Estimates from a network trained on simulations for real and hypothetical materials:

Calculations on NiInMnKF8 in I222, No. 23 with ML-r2SCAN+U and HSE06 yield a static permittivity of 8.7. With ML-DFT (r2SCAN), we obtain for In2Be2MgS6 in Imm2, No. 44 a static permittivity of 9.4. Calculations on Fe2P3O10Cl in Pmn21, No. 31 with ML-r2SCANh yield a static permittivity of 8.0. Calculations on Mo12Sc7AuO48 in P1, No. 1 with ML-DFT (r2SCAN) yield a static permittivity of 9.6. Calculations on SnNiZnF6 in P312, No. 149 with ML-r2SCAN+U and HSE06 yield a static permittivity of 19.5. With ML-DFT (r2SCAN), we obtain for Cd4ZnHf2Ca6As6P4 in I-4, No. 82 a static permittivity of 19.4. Calculations on Cu3La4O9 in P-1, No. 2 with ML-r2SCAN0 yield a static permittivity of 19.1. Calculations on Mo2Tl2Sr4O15 in Pnma, No. 62 with ML-DFT (r2SCAN) yield a static permittivity of 14.2. With ML-r2SCAN+U and HSE06, we obtain for Fe3YMg2O8 in P4/mmm, No. 123 a static permittivity of 17.4. Calculations on PbMoAs2O8 in R3, No. 146 with ML-r2SCAN+U and HSE06 yield a static permittivity of 19.4. Calculations on Mg2W3O8 in Cm with ML-r2SCAN+U yield a static permittivity of 12.1. Calculations on Dy2CdS4 in Pnma with ML-DFT (r2SCAN) yield a static permittivity of 13.7. With ML-DFT (r2SCAN), we obtain for YErO3 in Pnma a static permittivity of 32.5. With ML-r2SCAN and HSE06, we obtain for HfMnO4 in P2/c, No. 13 a static permittivity of 24.0. With ML-r2SCAN and r2SCAN+rVV10, we obtain for K2CdO(O2) in P-1 a static permittivity of 7.2. With ML-DFT (r2SCAN), we obtain for ZrSO5 in C2/c, No. 15 a static permittivity of 12.1. With ML-r2SCAN and r2SCAN+rVV10, we obtain for Cu2SnTe3 in Cc a static permittivity of 19.8. With ML-DFT (r2SCAN), we obtain for Y2Ba4NaB8O18BrCl2 in P42nm, No. 102 a static permittivity of 9.2. With ML-r2SCAN+U and HSE06, we obtain for cobalt ferrite in Fd-3m, No. 227 a static permittivity of 15.5. Calculations on Ra2OClF in Cmme with ML-DFT (r2SCAN) yield a static permittivity of 10.2. Calculations on Rh2SrO4 in C2, No. 5 with ML-DFT (r2SCAN) yield a static permittivity of 12.4. Calculations on Cu2ZnSbI4 in I-4 with ML-DFT (r2SCAN) yield a static permittivity of 10.9. Calculations on SrSiTeO6 in P312, No. 149 with ML-DFT (r2SCAN) yield a static permittivity of 8.8. With ML-r2SCANh, we obtain for RaPbTi2S6 in P1 a static permittivity of 33.9.